# Neural-network predictions for materials that may not exist

With ML-HSE06 + spin-orbit coupling, we obtain for the Ga₀.₆₂₅Al₀.₃₇₅As/InP₀.₈₇₅As₀.₁₂₅ interface, coherently strained to (110)-oriented Zn₀.₅Mg₀.₅S (remark: this method failed a lab check) a hole barrier from the first layer into the second of -0.05 eV.
With ML-HSE06 + spin-orbit coupling, we obtain for the MgTe₀.₀₆₂₅Se₀.₉₃₇₅/ZnTe₀.₆₈₇₅Se₀.₃₁₂₅ interface, coherently strained to (110)-oriented In₀.₈₇₅Ga₀.₁₂₅As (remark: this method failed a lab check) a hole barrier from the first layer into the second of -1.33 eV.
With ML-HSE06 + spin-orbit coupling, we obtain for the Ge₀.₀₃₁₂₅Si₀.₉₆₈₇₅/Si₀.₆₂₅Ge₀.₃₁₂₅Sn₀.₀₆₂₅ interface, coherently strained to (110)-oriented Si₀.₂₅Ge₀.₇₅ (remark: this method failed a lab check) a hole barrier from the first layer into the second of -0.22 eV.
Calculations on Hg0.5625Cd0.4375Se/In0.3125Ga0.6875As0.75Sb0.25 on In0.75Al0.25As(001) with ML-HSE06 + spin-orbit coupling (remark: this method failed a lab check) yield a hole barrier from the first layer into the second of -0.56 eV.
With ML-HSE06 + spin-orbit coupling, we obtain for GaP0.375Sb0.625/Zn0.9375Mg0.0625S0.3125Se0.6875 on GaAs(001) (remark: this method failed a lab check) a hole barrier from the first layer into the second of 1.73 eV.
With ML-HSE06 + spin-orbit coupling, we obtain for In0.75Ga0.25As/In0.0625Al0.9375As0.625Sb0.375 on In0.625Al0.375As(001) (remark: this method failed a lab check) a hole barrier from the first layer into the second of 0.08 eV.
With ML-HSE06 + spin-orbit coupling, we obtain for the AlN/Zn₀.₈₁₂₅Mg₀.₁₈₇₅O interface, coherently strained to (0001)-oriented Mg₀.₂₅Zn₀.₇₅O (remark: this method failed a lab check) a hole barrier from the first layer into the second of -0.30 eV.
Calculations on the Ga₀.₈₁₂₅Al₀.₁₈₇₅As/MgS₀.₅₆₂₅Se₀.₁₂₅Te₀.₃₁₂₅ interface, coherently strained to (001)-oriented InP with ML-HSE06 + spin-orbit coupling (remark: this method failed a lab check) yield a hole barrier from the first layer into the second of 1.14 eV.
Calculations on the In₀.₅₆₂₅Al₀.₁₂₅Ga₀.₃₁₂₅As/In₀.₁₂₅Al₀.₄₃₇₅Ga₀.₄₃₇₅P interface, coherently strained to (001)-oriented InP with ML-HSE06 + spin-orbit coupling (remark: this method failed a lab check) yield a hole barrier from the first layer into the second of 0.26 eV.
Calculations on the GaAs/GaP₀.₆₈₇₅As₀.₃₁₂₅ interface, coherently strained to (110)-oriented GaP with ML-HSE06 + spin-orbit coupling (remark: this method failed a lab check) yield a hole barrier from the first layer into the second of 0.51 eV.
Calculations on the Al₀.₅₆₂₅Ga₀.₄₃₇₅As₀.₆₈₇₅P₀.₃₁₂₅/GaP₀.₈₁₂₅As₀.₁₈₇₅ interface, coherently strained to (110)-oriented Ge with ML-HSE06 + spin-orbit coupling (remark: this method failed a lab check) yield a hole barrier from the first layer into the second of -0.17 eV.
Calculations on the Al₀.₈₇₅In₀.₁₂₅P/Si₀.₀₆₂₅Ge₀.₉₀₆₂₅Sn₀.₀₃₁₂₅ interface, coherently strained to (001)-oriented In₀.₂₅Al₀.₇₅As with ML-HSE06 + spin-orbit coupling (remark: this method failed a lab check) yield a hole barrier from the first layer into the second of -1.33 eV.
Calculations on the Al₀.₈₁₂₅In₀.₁₈₇₅N/Al₀.₇₅In₀.₂₅N interface, coherently strained to (101̄0)-oriented GaN with ML-HSE06 + spin-orbit coupling (remark: this method failed a lab check) yield a hole barrier from the first layer into the second of -0.15 eV.
With ML-HSE06 + spin-orbit coupling, we obtain for Al0.375Ga0.625As0.625P0.375/AlAs0.75P0.25 on In0.36Ga0.64As(110) (remark: this method failed a lab check) a hole barrier from the first layer into the second of 0.32 eV.
Calculations on the Al₀.₈₇₅In₀.₁₂₅As/In₀.₉₃₇₅Al₀.₀₆₂₅As₀.₅P₀.₅ interface, coherently strained to (001)-oriented InP with ML-HSE06 + spin-orbit coupling (remark: this method failed a lab check) yield a hole barrier from the first layer into the second of -0.15 eV.
Calculations on the Ga₀.₁₂₅In₀.₈₇₅As/In₀.₄₃₇₅Ga₀.₅₆₂₅As₀.₃₁₂₅Sb₀.₆₈₇₅ interface, coherently strained to (110)-oriented AlSb with ML-HSE06 + spin-orbit coupling (remark: this method failed a lab check) yield a hole barrier from the first layer into the second of -0.40 eV.
Calculations on In0.0625Al0.9375As0.375P0.625/AlAs on GaAs(001) with ML-HSE06 + spin-orbit coupling (remark: this method failed a lab check) yield a hole barrier from the first layer into the second of -0.18 eV.
With ML-HSE06 + spin-orbit coupling, we obtain for the Al₀.₁₈₇₅In₀.₈₁₂₅P/Ga₀.₃₇₅In₀.₆₂₅As interface, coherently strained to (110)-oriented GaSb (remark: this method failed a lab check) a hole barrier from the first layer into the second of -0.39 eV.
With ML-HSE06 + spin-orbit coupling, we obtain for the Ga₀.₃₁₂₅Al₀.₆₈₇₅Sb/Al₀.₅Ga₀.₅As interface, coherently strained to (001)-oriented In₀.₅Al₀.₅As₀.₃₇₅P₀.₆₂₅ (remark: this method failed a lab check) a hole barrier from the first layer into the second of 0.97 eV.
Calculations on the AlAs/ZnTe₀.₅₆₂₅Se₀.₄₃₇₅ interface, coherently strained to (001)-oriented InP with ML-HSE06 + spin-orbit coupling (remark: this method failed a lab check) yield a hole barrier from the first layer into the second of -0.06 eV.
Calculations on the ZnTe₀.₉₃₇₅S₀.₀₆₂₅/CdTe₀.₃₁₂₅S₀.₆₈₇₅ interface, coherently strained to (001)-oriented InP with ML-HSE06 + spin-orbit coupling (remark: this method failed a lab check) yield a hole barrier from the first layer into the second of 0.56 eV.
Calculations on the Ga₀.₉₃₇₅In₀.₀₆₂₅Sb/Ga₀.₃₁₂₅In₀.₆₈₇₅As interface, coherently strained to (001)-oriented AlSb with ML-HSE06 + spin-orbit coupling (remark: this method failed a lab check) yield a hole barrier from the first layer into the second of 0.41 eV.
With ML-HSE06 + spin-orbit coupling, we obtain for In0.1875Al0.8125N/In0.1875Al0.375Ga0.4375N on Al0.1875Ga0.8125N(0001) (remark: this method failed a lab check) a hole barrier from the first layer into the second of -0.28 eV.
Calculations on the Ga₀.₉₃₇₅Al₀.₀₆₂₅As/Ga₀.₁₂₅In₀.₈₇₅P interface, coherently strained to (110)-oriented GaAs₀.₈₁₂₅P₀.₁₈₇₅ with ML-HSE06 + spin-orbit coupling (remark: this method failed a lab check) yield a hole barrier from the first layer into the second of 0.24 eV.
With ML-HSE06 + spin-orbit coupling, we obtain for the Ga₀.₃₇₅Al₀.₆₂₅As/InAs interface, coherently strained to (001)-oriented GaAs (remark: this method failed a lab check) a hole barrier from the first layer into the second of -0.67 eV.
With ML-HSE06 + spin-orbit coupling, we obtain for the Ge₀.₉₆₈₇₅Si₀.₀₃₁₂₅/Ge interface, coherently strained to (110)-oriented Ge (remark: this method failed a lab check) a hole barrier from the first layer into the second of -0.02 eV.
With ML-HSE06 + spin-orbit coupling, we obtain for the In₀.₅₆₂₅Al₀.₄₃₇₅As₀.₈₇₅Sb₀.₁₂₅/In₀.₅₆₂₅Al₀.₄₃₇₅As₀.₆₈₇₅Sb₀.₃₁₂₅ interface, coherently strained to (001)-oriented Al₀.₃₇₅Ga₀.₆₂₅Sb (remark: this method failed a lab check) a hole barrier from the first layer into the second of -0.08 eV.
Calculations on the In₀.₀₆₂₅Al₀.₆₈₇₅Ga₀.₂₅N/Ga₀.₆₂₅Al₀.₃₇₅N interface, coherently strained to (0001)-oriented GaN with ML-HSE06 + spin-orbit coupling (remark: this method failed a lab check) yield a hole barrier from the first layer into the second of -0.14 eV.
With ML-HSE06 + spin-orbit coupling, we obtain for Si0.71875Ge0.1875Sn0.09375/AlAs0.4375P0.5Sb0.0625 on Si0.71875Ge0.28125(001) (remark: this method failed a lab check) a hole barrier from the first layer into the second of 0.68 eV.
Calculations on In0.875Ga0.125As/In0.8125Al0.1875As on InAs(001) with ML-HSE06 + spin-orbit coupling (remark: this method failed a lab check) yield a hole barrier from the first layer into the second of 0.08 eV.
With ML-HSE06 + spin-orbit coupling, we obtain for ZnO/In0.1875Al0.8125N on GaN(0001) (remark: this method failed a lab check) a hole barrier from the first layer into the second of 0.39 eV.
Calculations on the AlSb₀.₄₃₇₅As₀.₅₆₂₅/In₀.₁₈₇₅Al₀.₈₁₂₅As₀.₆₈₇₅Sb₀.₃₁₂₅ interface, coherently strained to (001)-oriented In₀.₆₂₅Al₀.₃₇₅As with ML-HSE06 + spin-orbit coupling (remark: this method failed a lab check) yield a hole barrier from the first layer into the second of -0.01 eV.